Q: What does ML-r2SCAN meta-GGA give for Ru2La2Ge in Immm?
A: The smallest intraband plasma frequency is 2.98 eV.

Q: What does ML-r2SCAN shifted to the HSE06 gap give for GaRbAsH in I422?
A: The energy at which direct absorption first reaches 10 per micrometre is 2.83 eV.

Task: estimate the ML-r2SCAN meta-GGA result for GaMn3As5 in P6/mmm.
Answer: estimated E_g (with SOC) 0.00 eV

Q: What does ML-r2SCAN meta-GGA give for VBaO6 in P4/mmm?
A: The elastic stiffness C44 is 16.4 GPa.

Task: estimate the ML-r2SCAN shifted to the HSE06 gap result for CrLa3O6 in Pnnm.
Answer: refractive index n (λ → ∞) 2.06

Q: What does ML-HSE06 hybrid DFT give for the Ti vacancy (VTi) in Pb5Bi4Sn2Ti3O21 in Pmm2 (remark: further charges may be stable)?
A: The (+/0) CTL below the CBM is 2.64 eV.

Task: estimate the ML-r2SCAN+rVV10 result for BiGa2P in I-42d.
Answer: specific heat c_v at 298 K 0.244 J/(g K)

Task: estimate the ML-r2SCAN meta-GGA result for La3Ti2Pt3 in P63/mcm.
Answer: σ_abs/V for a small spherical nanoparticle in water at λ = 400–700 nm 18.0 μm²/μm³